Estimates, from a fitted model

Columns: ML-estimated energy gap [eV]; ML-estimated high-frequency dielectric constant
cadmium silicide (Cd₂Si) 0.51 17.5
CdGa₂SiS₆ 3.4 5.3
Cu0.1Zn1.9TiO4 3.0 4.36
strontium iridium palladium oxide (SrIrPdO₆) 0.66 6.9
In₀.₆Re₄As₅.₄S₃ 0.71 11.9
HfS1.56Te0.44 1.1 8.3
SrMgSnS4 2.6 4.69
R32 GdCo3B4O12 3.0 4.09
WSe1.42Te0.58 1.4 12.9
Cr2ErTe4 0.24 12.8
lithium dysprosium magnesium antimonide (Li₁₀Dy₃MgSb₇) 0.60 10.9
C₁.₈N₀.₂H₃O₃ 4.1 2.42
HgIn₄Sm₆Se₄S₁₂ 2.1 6.8
yttrium zinc nitride (YZn₃N₃) 1.8 6.8
Sn0.1Ge0.9S 1.5 11.1
Cu₁.₂Ag₁.₈Te₂Au 0.53 15.1